Machine-learning estimates for known or invented materials

Calculations on a largely disordered CdHf gate on amorphous HfO₂, interfacial oxygen 4.5 nm⁻² with ML-r2SCAN (remark: a learned potential made the glass) yield an ideal work of separation with unrelaxed surfaces of 3.74 J/m2. Calculations on the (01-12) surface of Hg3Bi4 (R-3m) with ML-r2SCAN yield a γ_surf of 0.32 J/m2. With ML-r2SCAN, we obtain for tetragonal Sc₄MnRu₃ (I4/mmm) a bulk modulus B0 of 126 GPa. With ML-r2SCAN, we obtain for Y in Ag at 900 K a GB segregation free energy of -0.36 eV. Calculations on rhombohedral Sn₃Bi₂Te₂P₄ (R3̄m) with ML-r2SCAN+rVV10 yield a formation energy of -0.05 eV atom⁻¹. Calculations on In on Cd's site in CdZnTe2 (I-42d) with ML-HSE06 (remark: further charges may be stable) yield a (+/0) CTL above the VBM of 1.83 eV. Calculations on orthorhombic Li₅KO₄ (Fddd) with ML-r2SCAN yield a G-modulus of 33.2 GPa. Calculations on Br replacing Se (BrSe) in triclinic In₃AsSe₆ (P1̄) with ML-HSE06 (remark: further charges may be stable) yield a (+/0) CTL above the VBM of 1.27 eV.